# ML estimates for materials that may not exist

Compound  Space group  Case  Method  Result
CoEr2BaO5  P31m, #157  temperature: 300 K  ML-r²SCAN+U  isotopically pure κ_ph 4 W m⁻¹ K⁻¹
Pd(001)/TeO2(100)  -  -  ML-r²SCAN+rVV10 with HSE06 band edges  Schottky barrier Φ_n 2.1 eV